Estimates, from a fitted model

For each compound: ML-estimated band gap [electronvolts]; ML-estimated linear thermal expansion coefficient [10⁻⁶/K]; ML-estimated atomic volume [Å³]; ML-estimated highest zone-centre phonon frequency [cm⁻¹]; ML-estimated melting point [K]
As0.05Sb0.95SeBr, 1.85, 25.2, 28.4, 237, 653
Ba1 O13 Si1 Ta4, 3.96, 4.7, 13.14, 1101, 1888
Ti0.2TePb0.8, 0.27, 19.2, 31.5, 97.2, 1084
CaMnIn2S5, 1.75, 12.9, 21.6, 350, 1333
K6Ti3Te3PtO20, 2.36, 13.3, 13.45, 807, 1409
Cd3C3F2 (space group Cmcm), 2.62, 19.2, 15.26, 1326, 898
NaZnB3O6, 4.33, 16.3, 11.20, 1491, 1073
Sn0.97Al0.03S2, 2.16, 10.9, 22.8, 359, 1020
Cs1 Ge2 Rb1 Se1 Te8, 1.18, 25.8, 36.6, 264, 768
H3 O4 P1 Zn1, 6.46, 17.9, 10.41, 2768, 675
Cd0.62Ca0.38O (space group Fm-3m, No. 225), 3.17, 14.0, 13.44, 422, 1872
Cl6 Ho1 K1 Rb2, 6.66, 30.7, 32.8, 284, 1071
Ba1 K1 Sb1, 1.22, 21.0, 40.8, 137, 1302
As3 Ge1 K2 Na3, 1.22, 27.4, 27.0, 287, 993
Ag0.74Ba6Sn6.26S16, 1.67, 14.7, 26.3, 338, 1188
CuSe0.7S0.3O3, 2.71, 14.8, 12.70, 1014, 853